Machine-learning estimates, not calculations

Within estimated r2SCAN+rVV10, Ir(001) in contact with YB2(10−11) (remark: this method has passed no lab check, and failed one on pairs that react) is found to have a work of separation of 4.47 J/m². Within estimated r2SCAN+rVV10, a Pm-3m PdCu3(110)/P43212 ZnP2(001) junction (remark: this method failed a lab check: work of separation) is found to have a work of separation of 2.19 J/m².